Machine-learning estimates, not calculations

## P6_3/mmc Ru (0001)/P3_221 CaIr2P2 (10-10) junction
estimated r²SCAN+rVV10 results
remark: this method failed a lab check: work of separation
work per unit area to separate the interface into two free surfaces: 2.37 J/m2

## Pm-3m ScRh3 (111)/I4/mmm In (101) junction
estimated r²SCAN+rVV10 results
work per unit area to separate the interface into two free surfaces: 2.86 J/m2

## P-4m2 InGaSb2 (112) [zincblende (110)]/P4_2/mnm MnO2 (110) junction
estimated r²SCAN+rVV10 results
work per unit area to separate the interface into two free surfaces: 1.49 J/m2

## R-3m CaUO4 (01-12)/P4mm BaTiO3 (100) junction
estimated r²SCAN+rVV10 results
work per unit area to separate the interface into two free surfaces: 0.98 J/m2

## R-3m Ti5Al2C3(0001) on F-43m ZnS(100)
estimated r²SCAN+rVV10 results
remark: this method failed a lab check: work of separation
work per unit area to separate the interface into two free surfaces: 2.96 J/m2

## Pm-3m Ti3AlN (100)/Fm-3m ScS (100) junction
estimated r²SCAN+rVV10 results
work per unit area to separate the interface into two free surfaces: 1.53 J/m2

## Fd-3m YIr2(110) on Immm Ti3B4(001)
estimated r²SCAN+rVV10 results
work per unit area to separate the interface into two free surfaces: 4.34 J/m2

## Pmmn TaNi3 (001)/R-3c InF3 (0001) junction
estimated r²SCAN+rVV10 results
remark: this method failed a lab check: work of separation
work per unit area to separate the interface into two free surfaces: 1.26 J/m2

## Fddd TiSi2(010) on Pnma IrSi(101)
estimated r²SCAN+rVV10 results
work per unit area to separate the interface into two free surfaces: 3.13 J/m2

## Fm-3m ErAs (100)/Fm-3m SrTe (100) junction
estimated r²SCAN+rVV10 results
remark: this method failed a lab check: work of separation
work per unit area to separate the interface into two free surfaces: 0.53 J/m2

## R-3m Y2C (10-14)/I4/mcm Mo5Si3 (110) junction
estimated r²SCAN+rVV10 results
work per unit area to separate the interface into two free surfaces: 2.68 J/m2

## Au (001) coating on RhSi (110)
estimated r²SCAN+rVV10 results
remark: this method has passed no lab check, and failed one on pairs that react
reversible work per unit area to separate the interface into two free surfaces: 2.54 J/m2

## P4/mmm MnIr (110)/F-43m GaAs (111)B junction
estimated r²SCAN+rVV10 results
remark: this method failed a lab check: work of separation
work per unit area to separate the interface into two free surfaces: 2.64 J/m2

## P6_3/mmc Ti2GaN (0001)/Pnma CoB (001) junction
estimated r²SCAN+rVV10 results
work per unit area to separate the interface into two free surfaces: 6.41 J/m2

## Nb(110) on La2SiO5(100) (X1 oxyorthosilicate structure)
estimated r²SCAN+rVV10 results
remark: this method failed a lab check: a work of adhesion's change between two substrates
reversible work per unit area to separate the interface into two free surfaces: 1.48 J/m2

## Pnma TiB (001)/Fm-3m LaS (100) junction
estimated r²SCAN+rVV10 results
work per unit area to separate the interface into two free surfaces: 2.04 J/m2

## Ccce AuSn4 (010)/Pnnm Pd2B (010) junction
estimated r²SCAN+rVV10 results
work per unit area to separate the interface into two free surfaces: 1.85 J/m2

## Fm-3m Ir2P (111)/Pm-3n V3Ge (100) junction
estimated r²SCAN+rVV10 results
work per unit area to separate the interface into two free surfaces: 4.65 J/m2

## I4/m Zr5Te4 (100)/F-43m AlAs (110) junction
estimated r²SCAN+rVV10 results
remark: this method failed a lab check: work of separation
work per unit area to separate the interface into two free surfaces: 0.89 J/m2

## I4_1/amd Sn (100)/Cmcm CsCuO (110) junction
estimated r²SCAN+rVV10 results
remark: this method failed a lab check: work of separation
work per unit area to separate the interface into two free surfaces: 0.37 J/m2

## I4/mmm SrGa4 (112)/F-43m SiC (100) junction
estimated r²SCAN+rVV10 results
remark: this method failed a lab check: work of separation
work per unit area to separate the interface into two free surfaces: 2.98 J/m2

## Ir (111) coating on Y2Si2O7 (110)
estimated r²SCAN+rVV10 results
remark: this method failed a lab check: a work of adhesion's change between two substrates
reversible work per unit area to separate the interface into two free surfaces: 1.09 J/m2

## Pm-3m ZrRu (110)/I4/mcm Ta2Si (211) junction
estimated r²SCAN+rVV10 results
work per unit area to separate the interface into two free surfaces: 4.23 J/m2

## Al (001) coating on MgO (110)
estimated r²SCAN+rVV10 results
remark: this method failed a lab check: a work of adhesion's change between two substrates
reversible work per unit area to separate the interface into two free surfaces: 1.68 J/m2

## Fm-3m Cs2SnCl6 (100)/Pca2_1 ZrO2 (100) junction
estimated r²SCAN+rVV10 results
work per unit area to separate the interface into two free surfaces: 0.29 J/m2

## I4/mmm Na2HgO2 (001)/Fd-3m Si (100) junction
estimated r²SCAN+rVV10 results
work per unit area to separate the interface into two free surfaces: 0.85 J/m2

## C2/m Ni3Sn4 (100)/Pm-3m FeCo (110) junction
estimated r²SCAN+rVV10 results
work per unit area to separate the interface into two free surfaces: 3.24 J/m2

## Fd-3m LaNi2 (111)/I4/mcm Hf2Ge (112) junction
estimated r²SCAN+rVV10 results
work per unit area to separate the interface into two free surfaces: 2.97 J/m2

## R-3m Ti5Al2C3 (0001)/F-43m SiC (111)B junction
estimated r²SCAN+rVV10 results
remark: this method failed a lab check: work of separation
work per unit area to separate the interface into two free surfaces: 6.2 J/m2

## K (110) coating on VN (110)
estimated r²SCAN+rVV10 results
remark: this method has passed no lab check, and failed one on pairs that react
reversible work per unit area to separate the interface into two free surfaces: 1.12 J/m2

## Pnma Ru2Si (010)/Fm-3m HfB12 (110) junction
estimated r²SCAN+rVV10 results
work per unit area to separate the interface into two free surfaces: 4.89 J/m2

## P6/mmm TaB2(0001) on I-42d ZnCN2(110)
estimated r²SCAN+rVV10 results
remark: this method failed a lab check: work of separation
work per unit area to separate the interface into two free surfaces: 1.82 J/m2